Surrogate-model predictions (not first-principles results)

At the ML-r2SCAN level, the interface between MoNi4 and ZnTe(001) shows an interface energy of 1.23 J/m².
According to ML-r2SCAN, Cd in Cu at 500 K has a free energy of segregation to grain boundaries of -0.51 eV.
At the ML-r2SCAN level, NaAlSi2O6 in C2/c, No. 15 shows an energy of formation of -3.02 eV per atom.
According to ML-r2SCAN+rVV10, HgSr4S5 in R3m, No. 160 (at 300 K) has an isotopically pure lattice thermal conductivity of 2.22 W/(m K).